crystal; theory; remark; static dielectric constant
amorphous ZrO2-CaO-SiO2 (22 mol% CaO and 11 mol% SiO2, balance ZrO2); ML-r2SCAN; a learned potential made the glass; 18.7
amorphous Ti0.82Ca0.18O0.54N0.85; ML-r2SCAN; a learned potential made the glass; 31.0